Estimated by a model fitted to DFT

- bixbyite In2O3, Cl_O substitutional defect paired with Si on the In sublattice at nearest-neighbour distance: ML-predicted HSE06 binding energy when E_F lies at the conduction band's bottom -0.07 eV
- 3C-SiC, complex of Ca substituting for Si and a Ti_C substitution: ML-predicted HSE06 binding energy with the Fermi level at the valence band's top 2.31 eV